These calculated values have been blurred a little, so none is exact.

In approximate HSE06, the transition level below conduction band (+1/-1) associated with a complex of a Si antisite on the Hf site and an interstitial H atom in zircon-type HfSiO4 is 2.74 eV.
If you need the transition level below conduction band (0/-1) for S on the O site in baddeleyite-type HfO2, approximate HSE06 gives about -0.58 eV.
Turning to a complex of Hf on the Ga site and Mg on the Ga site in monoclinic Ga2O3, the approximate HSE06 transition level below conduction band (+1/0) amounts to 3.81 eV.
Approximate HSE06 predicts the transition level below conduction band (+3/+2) for a complex of N on the O site and N on the O site in rutile GeO2 (P42/mnm, No. 136) to be about 2.9 eV.
For the transition level below conduction band (+6/+5) of a complex of N on the O site and an interstitial H atom in monoclinic ZrO2 (remark: N_O–H_i(+6) may not be converged; N_O–H_i(+5) may not be converged), approximate HSE06 yields 4.7 eV.
Note on a missing Sc atom in cubic Sc2O3 (Ia-3, No. 206) (remark: the host may rearrange around v_Sc(+2); the host may rearrange around v_Sc(+1); a lower state of v_Sc(+2) may be missing): transition level below conduction band (+2/+1) with approximate HSE06 is about 4.77 eV.
The approximate HSE06 value of the transition level below conduction band (-1/-2) for a complex of Cu on the Ga site and Zn on the Ga site in cubic GaAs is about 0.9 eV.
Approximate HSE06 | a complex of Al on the Si site and an interstitial F atom in α-quartz SiO2 (remark: Al_Si–F_i(0) can rearrange into a lower defect; Al_Si–F_i can rearrange into a lower defect) | transition level below conduction band (+1/0) | about 7.47 eV
Question: For a complex of N on the O site and Zn on the Ga site in beta-Ga2O3 (C2/m, No. 12) (remark: N_O–Zn_Ga(+1) is lower with its parts further apart; N_O–Zn_Ga(+1) has rearranged away from the named sites; the host may rearrange around N_O–Zn_Ga(+1)), what is the transition level below conduction band (+2/+1) in approximate HSE06? Answer: about 2.72 eV.
For C on Si's site next to P on Si's site in β-Si3N4 (P63/m), the transition level below conduction band (-1/-3) at the approximate HSE06 level of theory is 1.3 eV.
The approximate HSE06 functional places the transition level below conduction band (0/-1) for As on Ge's site next to C on Ge's site in diamond-cubic Ge (Fd-3m) at 0.21 eV.
If you need the transition level below conduction band (-2/-3) for a complex of C on the O site and a missing O atom in sapphire (Al2O3) (remark: the host may rearrange around C_O–v_O(-2); the host may rearrange around C_O–v_O(-3); a lower state of C_O–v_O(-3) may be missing), approximate HSE06 gives about 0.20 eV.
For a complex of Ca on the Al site and Ga on the Al site in sapphire (Al2O3), the transition level below conduction band (+1/0) at the approximate HSE06 level of theory is 7.7 eV.
Approximate HSE06 puts the transition level below conduction band (+2/+1) for a complex of Hf on the La site and interstitial O in hexagonal La2O3 at 4.67 eV.
